Machine-learning estimates, not calculations

estimated r²SCAN+rVV10 predicts that F-43m HfPdSn(110) on I-42d CuInSe2(101) has a separation work of 1.74 J m⁻². estimated r²SCAN+rVV10 predicts that Al(111)/BAs(100) (remark: this method failed a lab check: work of separation) has a separation work of 1.71 J m⁻². estimated r²SCAN+rVV10 gives P63/mmc Co(0001) on P4/mmm CoPt(100) a separation work of 4.14 J m⁻². estimated r²SCAN+rVV10 gives Ta2B(001)/ZnGeAs2(100) (remark: this method failed a lab check: work of separation) a separation work of 2.83 J m⁻². estimated r²SCAN+rVV10 gives Ru2B3(10-12)/MgF2(100) (remark: this method failed a lab check: work of separation) a separation work of 0.75 J m⁻². estimated r²SCAN+rVV10 gives Im-3m Ir3Ge7(110) on F-43m InAs(110) (remark: this method failed a lab check: work of separation) a separation work of 1.51 J m⁻². estimated r²SCAN+rVV10 gives PdAs2(110)/Y3Ge5(001) a separation work of 1.92 J m⁻². estimated r²SCAN+rVV10 predicts that P42/n Zr3Ge(100) on Fm-3m Al(100) has a separation work of 3.15 J m⁻². estimated r²SCAN+rVV10 gives TiRu(110)/LuRh2(110) a separation work of 4.68 J m⁻². estimated r²SCAN+rVV10 predicts that NiMnSb(100)/Pt(100) has a separation work of 4.34 J m⁻². estimated r²SCAN+rVV10 gives HoHg(100)/HfTe5(010) a separation work of 2.34 J m⁻². estimated r²SCAN+rVV10 predicts that CaGeN2(110)/Si(110) has a separation work of 2.04 J m⁻².